Estimates, from a fitted model

# ML-estimated highest phonon frequency [cm^-1]; ML-estimated mean atomic volume [Å³]
K3Rb3Ag2Pd3S7, 350, 26
Sr2B5, 1100, 14.1
Rb2MgSi3Se8 [P2_12_12_1, #19], 510, 29
MgNi2As2, 290, 15.1
Ge2Pd3O8, 760, 11.9
Tb2CrSn2BO10, 1100, 11.8
AlH4Li2N3, 2900, 9.0
Cs2KBF6, 910, 18.4
Y0.98LuTm0.02V2O8, 900, 13.1
Sc0.75Yb0.25H2, 1400, 9.7
RbSi2, 540, 29
Sm2Fe2MoO9, 820, 12.6
Cs2Li0.4Na0.6YF6, 490, 18.2
RbNbSi3Te9 [P-6c2], 470, 33
K2NaYF6, 500, 16.4
SrLaInN2O9, 1300, 13.3
Ba2Sr3O4, 330, 25
BaMoF7, 690, 14.6
HPdI3O9, 1400, 14.3
Rb2Sr(CO3)2, 1400, 15.8
Nd6MoO12, 730, 14.9
Cd3C2, 610, 16.2
CsAuSb0.1C1.9, 2000, 29
NiV1.25P3.75HO14, 1700, 11.8